ScRhV (Imma), (001) surface | ML-r²SCAN | surface energy 2.17 J/m²
monoclinic ScRh3O6 (Pc, #7) | ML-r²SCAN | estimated band gap 1.09 eV
tetragonal AgMg2AlS4 (I-42m, #121), carriers: holes | ML-HSE06 with spin-orbit coupling where it matters, averaged at 300 K, over all directions | mean hole mass in HSE06 2.52 mₑ
C18H32MnN2O8As2 (P-1) | ML-r2SCAN+rVV10 | bulk modulus 17.8 GPa
hexagonal Ta2GaC(0001)/orthorhombic K2Se3(010) stack | ML-r2SCAN+rVV10 with HSE06 band edges (remark: this method failed a lab check) | electron barrier 0.29 eV
tetragonal In (I4/mmm, #139), single vanadium impurity atom | ML-r²SCAN | heat of solution from its element 0.76 eV
monoclinic Cs2ZrTe3 (0 1 0) (P21/c, #14) | ML-r²SCAN | surface energy 0.14 J/m²
tetragonal PdAlAu6 (P4/mmm, #123) | ML-r²SCAN | bulk modulus 155 GPa
Sr(111)/MoC(10−10) (tungsten carbide structure) interface | ML-r2SCAN+rVV10 (remark: this method failed a lab check) | work of separation 2.51 J/m²
Zn3BeTe4 (P-43m), Cr on Zn's site | ML-HSE06 (remark: further charges may be stable) | transition level above valence band (0/-1) 1.31 eV
orthorhombic AgCdSnSe4 (Imma, #74) | ML-r²SCAN (remark: without LO-TO splitting) | top optical phonon 221 cm⁻¹
monoclinic Sr3Al2S6 (1 1 0) (C2/c, #15), from the bulk band edges | ML-HSE06 | ionization potential 5.30 eV
Si0.56Al0.44O1.17N0.41 glass | ML-r²SCAN (remark: a learned potential made the glass) | formation energy -2.44 eV/atom
cubic ScPt3(100)/tetragonal InGaAs2(001) [zincblende (100)] stack | ML-r2SCAN+rVV10 with HSE06 band edges (remark: this method failed a lab check) | electron barrier 0.17 eV
amorphous Y48Al46Si6 oxide | ML-r²SCAN (remark: a learned potential made the glass) | formation energy -3.43 eV/atom
interface between MgRh and Ge(100) | ML-r2SCAN with HSE06 band edges (remark: this method failed a lab check) | electron barrier 0.59 eV